Learned estimates of DFT results for possibly hypothetical materials.

Calculations on Al vacancy migration in ZrAl8C7 in R-3m (path: the easiest) with ML-r²SCAN on a learned potential's paths yield a migration barrier of 1.24 eV. With ML-HSE06 on a learned potential's paths, we obtain for Sb vacancy migration in Ca2ScSbO6 in C2/m (ion charge: 2, path: the easiest) a migration barrier of 2.79 eV. Calculations on Te migration by the interstitial mechanism in LiCuTe in R-3m (path: the easiest) with ML-r²SCAN+rVV10 on a learned potential's paths yield a migration barrier of 0.26 eV. Calculations on diffusion of interstitial Se in SeP4 in P2_1/c (ion charge: 2, path: the easiest) with ML-HSE06 on a learned potential's paths yield a migration barrier of 0.58 eV. With ML-HSE06 on a learned potential's paths, we obtain for Zr vacancy migration in ZrSi2N4 in Cmce (ion charge: 3, path: the easiest) a migration barrier of 2.83 eV. With ML-r²SCAN on a learned potential's paths, we obtain for diffusion of interstitial Nb in Nb3Pt2 in P4/mbm (path: the easiest) a migration barrier of 0.35 eV. Calculations on O vacancy migration in KNi2CoO6 in P2_1/c (ion charge: -2, path: the easiest) with ML-r²SCAN on a learned potential's paths yield a migration barrier of 1.74 eV. Calculations on diffusion of interstitial Ge in Ge3In in Cmcm (path: the easiest) with ML-r²SCAN on a learned potential's paths yield a migration barrier of 0.22 eV. With ML-HSE06 on a learned potential's paths, we obtain for Tl vacancy migration in Y7Hf2Np3Tl10S24 in P-1 (ion charge: 2, path: the easiest) a migration barrier of 0.93 eV. Calculations on La vacancy migration in La2MnO4 in I4_1/acd (ion charge: 2, path: the easiest) with ML-HSE06 on a learned potential's paths yield a migration barrier of 2.07 eV. Calculations on Te vacancy migration in Ca2Cu2Te3 in R-3m (ion charge: 2, path: the easiest) with ML-r²SCAN+rVV10 on a learned potential's paths yield a migration barrier of 1.29 eV. With ML-HSE06 on a learned potential's paths, we obtain for diffusion of interstitial P in CrP2 in P6_222 (path: the easiest) a migration barrier of 0.75 eV. Calculations on Ca vacancy migration in CaGe2O5 in C2/c (ion charge: 2, path: the easiest) with ML-r²SCAN on a learned potential's paths yield a migration barrier of 3.36 eV. With ML-r²SCAN+rVV10 on a learned potential's paths, we obtain for diffusion of interstitial Se in CdCaSe2 in P-4m2 (path: the easiest) a migration barrier of 0.38 eV. Calculations on Zn vacancy migration in MgZn3Ge3Se4O6 in C2/c (ion charge: 2, path: the easiest) with ML-r²SCAN on a learned potential's paths yield a migration barrier of 0.83 eV. With ML-HSE06 on a learned potential's paths, we obtain for diffusion of interstitial Ag in Ag2CdTiS4 in I-42m (ion charge: 1, path: the easiest) a migration barrier of 0.11 eV. With ML-r²SCAN+rVV10 on a learned potential's paths, we obtain for diffusion of interstitial Sn in ordered Sn0.5Ge0.5O in R3m (ion charge: 2, path: the easiest) a migration barrier of 0.33 eV. Calculations on Ga vacancy migration in GaN in P6_3mc (ion charge: 3, path: the easiest) with ML-r²SCAN on a learned potential's paths yield a migration barrier of 1.97 eV. Calculations on Zn migration by the vacancy mechanism in Zn3Ge in P63/mmc (path: the easiest) with ML-r²SCAN on a learned potential's paths yield a migration barrier of 0.22 eV. Calculations on diffusion of interstitial Os in hexagonal close-packed Os (path: the easiest) with ML-r²SCAN on a learned potential's paths yield a migration barrier of 0.77 eV. With ML-r²SCAN on a learned potential's paths, we obtain for Sc vacancy migration in ScZrGe2 in I4_1md (path: the easiest) a migration barrier of 1.84 eV. Calculations on Co migration by the interstitial mechanism in Ca14Co7Bi2Ir in F-43m (path: the easiest) with ML-r²SCAN on a learned potential's paths yield a migration barrier of 0.71 eV. Calculations on Al migration by the interstitial mechanism in MnAl in P4/mmm (path: the easiest) with ML-r²SCAN on a learned potential's paths yield a migration barrier of 0.46 eV. Calculations on B vacancy migration in LiBO2 in C2/m (ion charge: 3, path: the easiest) with ML-r²SCAN on a learned potential's paths yield a migration barrier of 1.18 eV.